# ML estimates for materials that may not exist (not first-principles results)

monoclinic Mn$_2$Ti$_2$C$_3$ (space group C2/m, no. 12), (001) surface by ML-DFT-r2SCAN => E$_{vac}$ − E$_F$ 3.92 eV
bilayer Sr2P by ML-r²SCAN+rVV10 (remark: this method failed a lab check) => ideal work of separation 0.390 J/m2
cubic Au$_3$Zn$_2$Si$_3$P$_6$ (space group I-43m, no. 217) by ML-DFT-r2SCAN => K$_0$ 95 GPa
Cu$_3$Au (111) contact to ZrNCl monolayer by ML-r²SCAN+rVV10 => work of adhesion W$_{adh}$ for rigid separation 0.35 J/m2
amorphous Y$_2$O$_3$/SiO$_2$-doped HfO$_2$ (8.1 mol% Y$_2$O$_3$ and 4.3 mol% SiO$_2$) by ML-r²SCAN with HSE06's shift (remark: a learned potential made the glass; this method failed a lab check) => predicted Tauc gap energy E$_T$ 5.53 eV
trigonal ZrOSe (space group P321, no. 150), F at the O position (F$_{O}$) by ML-DFT-HSE06 (remark: further charges may be stable) => (+/0) defect level above the top of the valence band 2.35 eV
monoclinic La$_3$MgSi$_7$Rh$_5$ (space group P2/c, no. 13) by ML-DFT-r2SCAN => E$_f$ -0.95 eV/atom
K-doped Pt at 400 K by ML-DFT-r2SCAN => free energy of grain boundary segregation -1.37 eV
cubic Na$_3$Cs$_3$Cr$_2$F$_{12}$ (space group Ia-3d, no. 230), T = 300 K by ML-r²SCAN+U => isotope-pure lattice thermal conductivity (LTC) 0.99 W/m·K
monoclinic Ir$_2$Nb$_3$S$_8$ (space group C2/m, no. 12), (22-1) surface by ML-DFT-r2SCAN => γ$_{surf}$ 0.54 J/m2
amorphous P47B32Si21 oxide by ML-DFT-r2SCAN (remark: a learned potential made the glass) => dielectric constant κ (static) 4.30
trigonal PdGe$_2$O$_6$ (space group P-31m, no. 162), temperature: 300 by ML-DFT-r2SCAN => Tr(κ$_L$)/3 of the isotopically pure material at 300 K (BTE, r2SCAN functional) 42 W/m·K
Sc2Mg10Zn13Te24 (space group Pm) by ML-DFT-r2SCAN => ion-clamped dielectric constant (r²SCAN) 6.92
In0.5Al0.125Ga0.375As/In0.75Al0.25As0.75P0.25 on InP(001) by ML-HSE06 + spin-orbit coupling (remark: this method failed a lab check) => barrier height for electrons going from the first layer to the second layer 0.17 eV
monolayer PbI2 on Pd(111) by ML-r²SCAN+rVV10 => work of adhesion W$_{adh}$ for rigid separation 1.11 J/m2
DyOsB2 (space group Pnma) by ML-DFT-r2SCAN => plasma frequency ω$_p$ 1.89 eV
cubic Na$_{16}$Ga$_4$GeTe$_{12}$ (space group I23, no. 197) by ML-DFT-r2SCAN => K$_0$ 19.3 GPa
trigonal Cu$_2$ZnSiSeS$_3$ (space group P3, no. 143) by ML-r²SCAN+rVV10 => conduction-band effective mass 0.236 m_e
NaAlP (space group C2/m) by ML-r²SCAN, quasi-harmonic to first order => α$_V$/3 at 300 K (r2SCAN) 17.9 ppm/°C
tetragonal La$_2$Pd$_3$Al$_4$Si (space group P-4m2, no. 115) by ML-DFT-r2SCAN => E$_f$ -0.81 eV/atom
La-doped Ni at 400 K by ML-DFT-r2SCAN => free energy of grain boundary segregation -2.19 eV
Br in Cu at 500 K by ML-DFT-r2SCAN => free energy of grain boundary segregation -1.15 eV
orthorhombic Ho$_3$GeTe$_2$ (space group Fddd, no. 70) by ML-r²SCAN+rVV10 => E$_f$ -1.49 eV/atom
hexagonal Mg$_2$IrIn (space group P6$_3$/mmc, no. 194), (10-10) surface by ML-DFT-r2SCAN => E$_{vac}$ − E$_F$ 3.74 eV